Surrogate-model predictions

When LaNi2(100) (Fd-3m) grown on GaN(10-10) (P63mc) is calculated with ML-r²SCAN+rVV10 (remark: this method failed a lab check: work of separation), the work of separation (WoS) is 2.45 J/m^2.
When Mg(0001) (P63/mmc) grown on PdAs2(110) (Pa-3) is calculated with ML-r²SCAN+rVV10, the work of separation (WoS) is 1.88 J/m^2.